## P-62m CaP (10-10) on F-43m InP (111)A, fit 3
ML-r2SCAN+rVV10 results
remark: this method failed a lab check
separation work: 1.5 J m⁻²

## Pm-3m ThRh3(100) on I4/mmm Bi2O2Se(103)
ML-r2SCAN+rVV10 results
remark: this method failed a lab check
separation work: 2.4 J m⁻²

## P2<sub>1</sub>/m Ta<sub>2</sub>Se<sub>3</sub> (10-1) on Ibam Na<sub>3</sub>AgO<sub>2</sub> (011), fit 2
ML-r2SCAN+rVV10 results
remark: this method failed a lab check
separation work: 0.8 J m⁻²

## P-6m2 TaN (10-10) on P-3c1 Mg<sub>4</sub>Ta<sub>2</sub>O<sub>9</sub> (0001)
ML-r2SCAN+rVV10 results
remark: this method failed a lab check
separation work: 0.6 J m⁻²

## P4/nmm InBi (001) on Pnnm In<sub>4</sub>Se<sub>3</sub> (010)
ML-r2SCAN+rVV10 results
remark: this method failed a lab check
separation work: 0.3 J m⁻²

## Pbcn MgTe<sub>2</sub>O<sub>5</sub> (001) on Pm-3m SrTiO<sub>3</sub> (110)
ML-r2SCAN+rVV10 results
remark: this method failed a lab check
separation work: 0.5 J m⁻²

## P2<sub>1</sub>/c Pt<sub>5</sub>Se<sub>4</sub> (001) on Fm-3m MnS (100)
ML-r2SCAN+rVV10 results
remark: this method failed a lab check
separation work: 0.7 J m⁻²

## P2<sub>1</sub>/c Pd<sub>7</sub>Se<sub>2</sub> (10-1) on P6<sub>3</sub>/mmc LiO (10-10), fit 3
ML-r2SCAN+rVV10 results
remark: this method failed a lab check
separation work: 0.7 J m⁻²